NiCaAs (space group P4/nmm)
functional: ML-r2SCAN
ε2^inter(1.25 eV): 8.7

SrCo3Si2 (space group P63/mmc)
functional: ML-r2SCAN
ε2^inter(1.25 eV): 21.8

Ni3As2S2 (space group I213)
functional: ML-r2SCAN
ε2^inter(1.25 eV): 30.6

Pt2Ca3Ge (space group Cmmm)
functional: ML-r2SCAN
ε2^inter(1.25 eV): 30.7

Sc2Pt6Al15 (space group Cmcm)
functional: ML-r2SCAN
ε2^inter(1.25 eV): 22.5

GaRh2Y (space group P63/mmc)
functional: ML-r2SCAN
ε2^inter(1.25 eV): 35.3

Pt4AgGa3AlBa (space group R-3m)
functional: ML-r2SCAN
ε2^inter(1.25 eV): 25.7

ZnHgNa2As2 (space group P21/m)
functional: ML-r2SCAN+rVV10
ε2^inter(1.25 eV): 3.78

Ni4Co3Sb6As3 (space group Cmc21)
functional: ML-r2SCAN
ε2^inter(1.25 eV): 28.1

Ru8LaY3 (space group P3m1)
functional: ML-r2SCAN
ε2^inter(1.25 eV): 53.1

AgPd6V (space group P4/mmm)
functional: ML-r2SCAN
ε2^inter(1.25 eV): 49.8

HgNi4Cu4Y3 (space group I4/mmm)
functional: ML-r2SCAN
ε2^inter(1.25 eV): 29.3